Estimated by a model fitted to DFT

According to ML-estimated r2SCAN+rVV10, cubic titanium carbide (100) grown on rhombohedral potassium lanthanum sulfide (10-14) (remark: this method failed a lab check: work of separation) has a work of separation of 0.58 J/m².
According to ML-estimated r2SCAN+rVV10, Cmcm ZrSi2(010) on R-3c LaCuO3(10-14) has a work of separation of 4.29 J/m².
According to ML-estimated r2SCAN+rVV10, a Pt3Sn(111) coating on iridium monosilicide (011) (remark: this method has passed no lab check, and failed one on pairs that react) has a work of separation of 3.01 J/m².
According to ML-estimated r2SCAN+rVV10, cubic niobium(111) grown on cubic ZrIr3(110) has a work of separation of 6.4 J/m².